Machine-learning estimates for real and hypothetical materials (not calculations).

| compound | symmetry | method | remark | estimated band gap [eV] |
|---|---|---|---|---|
| SrAl2As2O7 | No. 155 | ML-evGW0 | - | 7.3 |
| Al48TiGe11O96 | No. 12 | ML-HSE06 | - | 5.1 |
| Cs3Ca2I2F5 | No. 139 | ML-HSE06 | - | 5.6 |
| GeInP | No. 6 | ML-HSE06 | - | 0.6 |
| BaCdI2 | No. 166 | ML-HSE06 | - | 2.6 |
| Mg6PdO8 | No. 63 | ML-HSE06 | - | 3.7 |
| Ca4Pd2ZrO8 | Immm | ML-HSE06 | - | 1.9 |
| BaAl8V4O17 | No. 194 | ML-HSE06 | - | 3.0 |
| LiZn2InS4 | No. 164 | ML-HSEsol | - | 2.0 |
| MgAlIrS4 | No. 74 | ML-HSEsol | - | 2.4 |
| Pr9Nd3TaAs3O28 | C2221 | ML-DD-r2SCANH with spin-orbit coupling | 4f levels left out | 5.9 |
| Ta9Ge5 | No. 43 | ML-HSE06 | - | 0.0 |